Output of a DFT surrogate (not simulated directly)

When the barite-type BaSeO4(012) surface (from the bulk band edges) is calculated with ML-HSE06, the VBM depth below vacuum is 8.73 eV.